At the ML-r2SCAN+rVV10 level, InV6Te3Se5 (space group P-6) shows an enthalpy of formation of -0.76 eV per atom.
According to ML-BEEF-vdW, NbMnGa₅ (space group P3m1) has an enthalpy of formation of -0.17 eV per atom.